Machine-learning estimates

cubic Pd2GeN4 (space group Fd-3m) by ML-PBEsol+U -> electronic permittivity 15.5
film of ZrSi2-type HfGe2(010) on SnSe(100) (Pnma) by ML-r2SCAN+rVV10 with HSE06 band edges (remark: this method failed a lab check) -> electron barrier 0.05 eV
La2RuCu3Ga4 (space group P-4m2) by ML-DFT (r2SCAN) -> bulk modulus 98 GPa
orthorhombic La3YCrH3O9 (space group Pna2_1), for T = 300 K by ML-r2SCAN+U -> isotopically pure lattice thermal conductivity 2.73 W/(m K)